* AlB7Mo12S36 (I-4c2, #120): ML-HSE06 hybrid DFT optical permittivity ε_opt 8.2
* Gd3CuGaO7 (P63, #173): ML-HSE06 hybrid DFT optical permittivity ε_opt 4.11
* NASICON-type LZP (R-3c, #167): ML-HSE06 hybrid DFT optical permittivity ε_opt 2.76
* PbTiWO6 (P-31c, #163): ML-HSE06 hybrid DFT optical permittivity ε_opt 4.99